ML-DFT (r2SCAN) predicts that ScHf$_{3}$As$_{2}$S$_{2}$ in No. 156 has a longitudinal wave velocity of 5.04 km s⁻¹.